Rough figures, taken from calculations and perturbed at random.

According to approximate r2SCAN, the interface segregation energy E_seg with respect to bulk Si for Pb incorporated on Ge or Si sites at the boundary between the Ge layer and the underlying Si(110) (incorporated dose: 0.8x10^14 at/cm2) equals about 0.0 eV.
The average segregation energy per defect obtained with approximate r2SCAN for the Ru(20-21) GB with C_i at site 2 is -0.97 eV.
What does approximate HSE06 with spin–orbit coupling give for the change in electron barrier height (ΔΦB,n) of the Sb-doped a-Ti0.50Si0.50/Si contact (sample 14, dopant on Si site 1 in plane 3, with 4 Si neighbors) (remark: the film changed)? about 0.1 eV.
For a complex of O-site F and O-site N in magnesium oxide (Fm-3m, #225), we find the approximate HSE06 association energy (> 0 is attractive) for F_{O}^+1 + N_{O}^+1 ⇌ (F_{O}–N_{O})^+2 to be about -0.52 eV.
Approximate r2SCAN puts the donor level (+1/0) above Ev for O on C's site next to Ti on Si's site in 4H-SiC (P63mc) at about 1.8 eV.
As for Si migration by the vacancy mechanism in Ti (P63/mmc, hcp, on Ti's site, paired with a vacancy of Ti), the highest saddle-point energy for solute jumps with approximate r2SCAN comes out at about 0.96 eV.
System: V_{Rh}-mediated Au_{Rh} diffusion in fcc rhodium metal; functional: approximate r2SCAN; Arrhenius activation energy for diffusion: 3.3 eV.
Density functional theory with approximate HSE06 puts the association energy (> 0 is attractive) for neutral defects for C on As's site next to a vacancy of Al in zinc-blende AlAs (F-43m) (remark: C_As–v_Al(0) can rearrange into a lower defect; C_As–v_Al can rearrange into a lower defect; v_Al can rearrange into a lower defect) at about 0.22 eV.
Within the approximate HSE06 with spin–orbit coupling approximation, the E_seg relative to the bulk for the P dopant occupying void site 3, surrounded by 3 Ti, 1 Ge and 3 Si atoms, in the film of amorphous-Ti0.50(Si,Ge)0.50-on-Si0.5Ge0.5 contact sample 10 takes the value -0.84 eV.
The approximate HSE06 value of the association energy (> 0 is attractive) for Fermi energy at the conduction band edge for a complex of Ga-site Be and Ga-site Mn in wurtzite gallium nitride (P63mc, #186) is about -0.2 eV.
